# Neural-network predictions (not first-principles results)

ML-r²SCAN+rVV10 predicts that Na3MgBi3Se7 (P2/c) (absolute temperature 300 K) has a lattice thermal conductivity along [001] of 0.83 W/m·K.

ML-r²SCAN+rVV10 gives the interface between Sn(100) and PbF2(110) (fluorite type) an interfacial separation of 2.83 Å.

ML-r2SCAN gives ScGaSi (Cmcm) an unscreened Drude plasma frequency ħω_p of 5.09 eV.

ML-HSE06 gives Hf2ScTlCrGaF12 (P3) an estimated minimum direct band gap of 3.58 eV.